Estimates for ideal, clean interfaces

Mo (110) deposited on LaCu2 (0001)
functional: ML-r2SCAN+rVV10
ideal work of separation (W_sep): 3.69 J m-2